Approximate values from a learned model (not first-principles results).

With an ML model of an optimally tuned hybrid with spin-orbit coupling, we obtain for InMgSn4Te3 (P2_1/m, no. 11) a predicted bandgap energy of 0.4 eV.